- amorphous Al0.43Mo0.42W0.15: ML-r²SCAN (remark: a learned potential made the glass) formation energy 0.06 eV per atom